A machine-learned model estimated all of the following values to approximate the stated functional; they are not calculations or measurements. Some random noise has been added.

For the Ni(001)/MgO(001) interface with a sheet density of 1.0e15 carbon atoms per cm² (remark: this method failed a lab check: a work of adhesion's change between two substrates), we find the ML-r2SCAN+rVV10 interfacial work of separation to be about 0.57 J/m2.
Next is a vacancy decorated with three S on adjacent substitutional sites in Si (silicon), where ML-HSE06 hybrid DFT puts the overall cluster binding energy (all species neutral, positive when more stable than the fully separated parts) at about 7.9 eV.
For a pair of adjacent defects in ML WSe2 comprising beryllium occupying one W site and silver substituting for W, we find the ML-HSE06 hybrid DFT complex binding energy (sum of the two neutral formation energies minus that of the neutral pair) to be 1.67 eV.
ML-r2SCAN meta-GGA energy of segregation (dopant at the optimal interface site minus dopant in the semiconductor) for Nb2Se3 on Si(110) with an interstitial vanadium atom at the interface (remark: an idealized interface): about -1.88 eV.
The table lists the ML-HSE06 hybrid DFT binding energy (neutral defects, positive if bound) for a carbon–boron defect pair (C_Si–B_Ge) in zinc-blende SiGe (compositionally ordered alloy) as -0.5 eV.
The value we adopt for the ML-r2SCAN meta-GGA segregation energy (dopant energy at the best interface site minus that inside the semiconductor) of a single tantalum interstitial placed at the W-on-SiGe(110) interface (remark: an idealized interface) is about -3.07 eV.
What does ML-r2SCAN meta-GGA give for the segregation energy (minimum dopant energy over interface sites minus its energy within the semiconductor) of tantalum at an interstitial site where Mo meets SiGe(001) (remark: an idealized interface)? -2.7 eV.
